Estimated by a model fitted to DFT

SrWO4 (101) [I4_1/a] grown on CsICl2 (01-12) [R-3m] | surrogate r²SCAN+rVV10 | ideal work of separation: 0.3 J m-2
Bi (0001) [R-3m] grown on HfTe3 (001) [P2_1/m] | surrogate r²SCAN+rVV10 | ideal work of separation: 0.4 J m-2
Al (111) [Fm-3m] grown on Ni3Ge (111) [Pm-3m] | surrogate r²SCAN+rVV10 | ideal work of separation: 3.3 J m-2
P63mc MgTe(10-10) on P3121 Se(10-10) | surrogate r²SCAN+rVV10 | ideal work of separation: 0.3 J m-2
LaCuO2 (01-12) [R-3m] grown on CsCuO (110) [Cmcm] | surrogate r²SCAN+rVV10 | ideal work of separation: 0.6 J m-2
P-3m1 Co2AlSi2(01-11) on I4/m Hf5Te4(110) | surrogate r²SCAN+rVV10 | ideal work of separation: 1.4 J m-2
Zr3O (0001) [R-3c] grown on NbTe2 (20-1) [C2/m] | surrogate r²SCAN+rVV10 | ideal work of separation: 2 J m-2
interface between W (110) and MoC (10−11) | surrogate r²SCAN+rVV10 (remark: this method has passed no lab check, and failed one on pairs that react) | ideal work of separation: 4.8 J m-2